Estimated by a model fitted to DFT

{"formula": "hexagonal Cd(10-10) on cubic KCl(100)", "xc": "ML-predicted r²SCAN+rVV10", "remark": "this method failed a lab check: work of separation", "work of separation [J/m²]": 0.3}